Surrogate-model predictions

1. zinc blende gallium(III) antimonide, diffusion of the Nb_Ga-V_Ga complex, charge state 0: ML-predicted HSE06 migration barrier 1.95 eV
2. θ-aluminium oxide, P hopping between interstitial positions, charge state +1: ML-r2SCAN migration barrier 0.57 eV
3. diamond-cubic germanium, diffusion of the Hf_Ge-V_Ge complex, charge state 0: surrogate HSE06 migration barrier 1.79 eV
4. rhombohedral lanthanum aluminum oxide, Cu hopping between interstitial positions, charge state 0: ML-predicted HSE06 migration barrier 1.2 eV
5. rutile stannic oxide, As hopping between interstitial positions, charge state -1: surrogate HSE06 migration barrier 0.81 eV
6. HfO2 (space group Pca21), Ru migration by the interstitial mechanism, polar orthorhombic, charge +3: ML-estimated r2SCAN migration barrier 3.19 eV
7. La2O3 (space group P-3m1), Se migration by the interstitial mechanism, hexagonal, charge +4: ML-estimated HSE06 migration barrier 1.98 eV
8. diamond-cubic elemental silicon, Sn hopping between interstitial positions, charge state +1: ML-r2SCAN migration barrier 1.18 eV
9. zircon-type ZrSiO4, Sn hopping between interstitial positions, charge state +4: ML-predicted HSE06 migration barrier 1.33 eV
10. rutile germanium oxide, Ga hopping between interstitial positions, charge state +3: ML-estimated r2SCAN migration barrier 0.33 eV
11. 4H-carborundum, Mo hopping between interstitial positions, charge state +2: ML-predicted r2SCAN migration barrier 3.03 eV
12. TiN (space group Fm-3m), Al migration by the vacancy mechanism, rock-salt, on N's site, paired with a vacancy of N: ML-estimated r2SCAN migration barrier 4.07 eV